# Surrogate-model predictions for real and hypothetical materials (not first-principles results)

According to ML-r2SCAN shifted to the HSE06 gap, Ag3Bi3ZrS8 (space group #166) has an estimated onset above band gap of 0.673 eV. According to ML-r2SCAN shifted to the HSE06 gap + spin-orbit coupling, K3Bi2H2Cl6F (space group #6) has an estimated onset above band gap of 0.098 eV. According to ML-r2SCAN shifted to the HSE06 gap, Na4NpO5 (space group #87) has an estimated onset above band gap of 0.709 eV. According to ML-r2SCAN shifted to the HSE06 gap, La4SnOS6 (space group #186) has an estimated onset above band gap of 0.213 eV. According to ML-r2SCAN shifted to the HSE06 gap, BaAgZn2F8 (space group #79) has an estimated onset above band gap of 0.061 eV. According to ML-r2SCAN shifted to the HSE06 gap, Cs2PtSbO6 (space group I4/mmm) has an estimated onset above band gap of 0.068 eV. According to ML-r2SCAN+rVV10 shifted to the HSE06 gap, YPoI (space group #59) has an estimated onset above band gap of 0.863 eV. According to ML-r2SCAN+rVV10 shifted to the HSE06 gap, Fr2ZnH4 (space group #136) has an estimated onset above band gap of 0.159 eV. At the ML-r2SCAN+U shifted to the HSE06 gap level, NaCo(MoO4)2 (space group #2) shows an estimated onset above band gap of 0.107 eV. According to ML-r2SCAN shifted to the HSE06 gap, Ca2P2O7 (space group C2/m) has an estimated onset above band gap of 0.690 eV. At the ML-r2SCAN shifted to the HSE06 gap level, PtAuTeF6 (space group #15) shows an estimated onset above band gap of 0.102 eV. According to ML-r2SCAN+rVV10 shifted to the HSE06 gap, C2H10I2Nd2O16S4 (space group #2) (remark: 4f levels left out) has an estimated onset above band gap of 0.092 eV. According to ML-r2SCAN shifted to the HSE06 gap, SeAl2O6 (space group #105) has an estimated onset above band gap of 0.969 eV. According to ML-r2SCAN+rVV10 shifted to the HSE06 gap, La2SeS2 (space group #164) has an estimated onset above band gap of 0.457 eV. According to ML-r2SCAN+U shifted to the HSE06 gap, SrMn2(As2O7)2 (space group #2) has an estimated onset above band gap of 0.185 eV. At the ML-r2SCAN+rVV10 shifted to the HSE06 gap level, Pu3Ag3I4Br8 (space group #15) shows an estimated onset above band gap of 0.152 eV.